formula	space group	system	method	ΔEf [eV]
LiAlSiTe₄	No. 6	V_Si⁰, Si-rich regime	ML-r²SCAN	1.72
AlNOF₄	No. 7	V_F⁰, F-rich regime	ML-r²SCAN	3.73
LaLuGe₂	No. 63	V_Ge⁰, Ge-rich regime	ML-r²SCAN	1.83
In₄Ga₃BSb₂As₆	No. 115	V_Ga⁰, Ga-rich regime	ML-r2SCAN+rVV10	2.78
C₁₃H₁₃N₃OS	No. 4	V_O⁰, O-rich regime	ML-r²SCAN	2.81
Fe4Co5Al10	I4/m	neutral Fe vacancy, Fe-rich	ML-GGA-PBEsol	0.64
Rb4TlI5	Immm	neutral I vacancy, I-rich	ML-r2SCAN+rVV10	3.42
YCuGeSe₃	No. 63	V_Se⁰, Se-rich regime	ML-r2SCAN+rVV10	2.79
L12 CoPt₃	-	V_Co⁰, Co-rich regime	ML-r²SCAN	1.11
LiNi₈SnBi₇As₇	No. 1	V_Bi⁰, Bi-rich regime	ML-r²SCAN	0.89
RbGdTe₄	No. 125	V_Te⁰, Te-rich regime	ML-r²SCAN	1.19
CaPb₂Ir₃O₁₁	No. 201	V_O⁰, O-rich regime	ML-r²SCAN	0.79